Q: What does an ML model of a dielectric-dependent hybrid + SOC give for a β-Al1.5Ga0.5O3/β-Al0.5In0.25Ga1.25O3 heterostructure, strained to β-AlGaO3 (001) (remark: this method failed a lab check)?
A: The valence band offset (β-Al1.5Ga0.5O3 relative to β-Al0.5In0.25Ga1.25O3) is -0.41 eV.